ML estimates for possibly hypothetical materials (not calculations)

[ML-r2SCAN+rVV10] Y2Hf2O5Te2 (space group I4/mmm, #139): vibrational free energy (200 K) = 32.4 meV/atom
[ML-r2SCAN with HSE06's shift] amorphous zirconium bismuth oxide (Zr0.54Bi0.46O1.77) (remark: a learned potential made the glass; this method failed a lab check): refractive index at 633 nm = 2.307